Estimated by a model fitted to DFT

* NiSi(011) grown on 1T'-MoTe2(001): ML-r2SCAN+rVV10 interface separation energy 0.82 J/m^2
* Al3Sc(111) in contact with GeO2(0001) (quartz type): ML-r2SCAN+rVV10 (remark: this method failed a lab check: a work of adhesion's change between two substrates) work of interfacial separation per unit area 0.58 J/m^2
* MoSi2(101) grown on RbPrSe2(0001): ML-r2SCAN+rVV10 (remark: this method failed a lab check: work of separation) interface separation energy 0.41 J/m^2
* YPt3(100) grown on YB6(111): ML-r2SCAN+rVV10 interface separation energy 3.34 J/m^2
* RuB2(100) grown on SrMg2N2(0001): ML-r2SCAN+rVV10 (remark: this method failed a lab check: work of separation) interface separation energy 2.42 J/m^2
* Ce(111) in contact with anti-CdI2-type Ta2C(01−12): ML-r2SCAN+rVV10 (remark: this method has passed no lab check, and failed one on pairs that react) work of interfacial separation per unit area 3.33 J/m^2
* TlInSe2(110) grown on YNiSb(110): ML-r2SCAN+rVV10 interface separation energy 1.43 J/m^2
* ZrIr3(100) grown on PrOCl(001): ML-r2SCAN+rVV10 (remark: this method failed a lab check: work of separation) interface separation energy 1.2 J/m^2
* NbRuSb(110) grown on CsS(101): ML-r2SCAN+rVV10 interface separation energy 1.59 J/m^2
* I4/m Nb4N5(100) on Pnma PdGe(101): ML-r2SCAN+rVV10 interface separation energy 1.86 J/m^2
* Ta2N(10-10) grown on MgGeN2(010): ML-r2SCAN+rVV10 (remark: this method failed a lab check: work of separation) interface separation energy 3.8 J/m^2
* I41/amd Sn(100) on Pa-3 PdSb2(110): ML-r2SCAN+rVV10 interface separation energy 1.52 J/m^2
* Fm-3m Ni(100) on Cmcm NiB(111): ML-r2SCAN+rVV10 interface separation energy 4.58 J/m^2
* TiAlN2(110) [rock salt (100)] grown on TiNiSn(110): ML-r2SCAN+rVV10 (remark: this method failed a lab check: work of separation) interface separation energy 1.83 J/m^2
* Y3Ge4(001) grown on YB4(100): ML-r2SCAN+rVV10 interface separation energy 1.96 J/m^2
* CaMgC2O6(10-14) grown on RbSmO2(10-14): ML-r2SCAN+rVV10 interface separation energy 0.74 J/m^2